Estimates, from a fitted model

ML-estimated elastic constant C12 [GPa]:
LiBr0.9Cl0.1: 19.2
MnAlCu1.2Ge0.8: 87
C3Ca3Ga2O12: 78
Bi4BrO7RbS2: 33.6
Mn2.38Ni0.05Zn0.47Ca0.12Al1.98Si3O12: 118
AgGaMn: 63
Al0.8Co6.32W0.8448Cr0.0352: 169
Rh0.94Cu0.06: 178